According to ML-DFT-r2SCAN, Au5SeIn6 [#71] has a plasma frequency of 6.12 eV. At the ML-DFT-r2SCAN level, Sc2Ti4Sn3O3 [#15] shows a plasma frequency of 2.68 eV. According to ML-DFT-r2SCAN, CaPtGa5 [#123] has a plasma frequency of 5.72 eV. At the ML-DFT-r2SCAN level, BaTi3Nb2Ag3As4 [P4/mmm] shows a plasma frequency of 2.83 eV. According to ML-r2SCAN+rVV10, Ca4SiBiAs [Cmcm] has a plasma frequency of 1.11 eV. According to ML-DFT-r2SCAN, HfAl4PtN6 [P4mm] has a plasma frequency of 2.87 eV. At the ML-DFT-r2SCAN level, Zr6Sc3Ta3Mn6Zn2 [P422] shows a plasma frequency of 1.71 eV. According to ML-DFT-r2SCAN, Ca3Eu9Zn3Ir2 [#141] has a plasma frequency of 1.30 eV.